amorphous Sr$_{0.6}$Ti$_{0.4}$O$_{1.4}$ on Ge
functional: ML-r2SCAN with hybrid band edges
remark: a learned potential made the glass; this method failed a lab check
electron tunneling barrier: 2.5 eV

(111)-oriented Li$_2$Ge$_3$B$_{12}$ surface [P4$_2$/mmc]
functional: ML-RPBE
RPBE-calculated hydrogen adsorption energy ΔE_H*: -0.8 eV

Nb$_3$Be gate electrode on amorphous HfO$_2$, with 2 interfacial O atoms per nm²
functional: ML-r²SCAN
remark: a learned potential made the glass
work of adhesion W$_{ad}$ for rigid separation: 3.2 J m⁻²

NaPtAlF$_6$ [P$\bar{3}$1c]
functional: ML-r²SCAN
compression modulus: 59 GPa

Ba$_4$Zr$_3$TiO$_{12}$ [I4mm]
functional: ML-r2SCANh
remark: without LO-TO splitting
highest Γ-point phonon frequency: 788 cm-1

CdAs$_2$O$_6$ [C2/m], vacant Cd site (VCd), in the growth that favours it most
functional: ML-r2SCAN with HSE06 band edges
remark: further charges may be stable
E$_{form}$ (E$_F$ at midgap): 3.0 eV

bilayer YNbHf4
functional: ML-r2SCAN+rVV10
remark: this method failed a lab check
work of adhesion: 0.39 J m⁻²

ThMgV$_4$W$_2$C$_2$ [I4/mmm]
functional: ML-r²SCAN
formation energy: -0.2 eV atom⁻¹